# Estimates from a network trained on simulations (not first-principles results)

When PrBO3 [C2/c] is calculated with ML-r2SCAN (remark: 4f levels left out), the predicted bandgap energy is 5.58 eV.